Output of a DFT surrogate for real and hypothetical materials:

compound, space group, case, theory, remark, result
interface of InGaP (In fraction 0.25) with Zn0.25Cd0.125Mg0.625S0.875Te0.125 (substrate: InP(001)), -, -, ML-HSE06+SOC, this method failed a lab check, conduction-band offset (Zn0.25Cd0.125Mg0.625S0.875Te0.125 minus In0.25Ga0.75P) 0.34 eV
CdCl2(0001) (R-3m)/MgCl2(0001) (P-3m1) heterojunction, -, -, ML-r2SCAN+rVV10 with HSE06 band edges, -, valence-band offset (CdCl2 minus MgCl2) 0.18 eV
YIr2P2, "I4/mmm, tetragonal", (001) facet, ML-r2SCAN, -, E_surf 1.08 J m-2
amorphous SiO2/HfO2 with an oxide layer of 75% Ce and 25% Gd, -, -, ML-r2SCAN, a learned potential made the glass; this method failed a lab check; the HfO2 is largely crystalline, Vt shift -0.478 V
TlMo2O2Cl7, "C2/m, monoclinic", -, ML-HSE06, -, predicted bandgap energy 2.77 eV
CaMg4Au, "Pmma, orthorhombic", (111) facet, ML-r2SCAN, -, work function 3.35 eV
Ti6AlGe, "P-6m2, hexagonal", -, ML-r2SCAN, -, Drude plasma energy ħΩ_p 2.14 eV
S8Sn, I4/mmm, (301) surface, an ML model of the study of adsorption in HSE06 (starting from r2SCAN+rVV10's structures), -, DFT-HSE06 adsorption energy of atomic oxygen 1.58 eV
"amorphous SiO2–MgO–Al2O3 (72.4 mol% SiO2, 25.5 mol% MgO, 2 mol% Al2O3)", -, -, ML-r2SCAN, a learned potential made the glass, static dielectric constant 5.34
Mn3CoSi, "P2/m, monoclinic", -, ML-r2SCAN, -, r2SCAN plasma frequency 2.53 eV
Na/AlN(000-1), -, -, ML-r2SCAN, -, interface energy 1.86 J m-2
Fm-3m Li2S(110) on Pnma Sb2Se3(100), -, -, ML-r2SCAN+rVV10 with HSE06 band edges, -, valence-band offset (Li2S minus Sb2Se3) -0.54 eV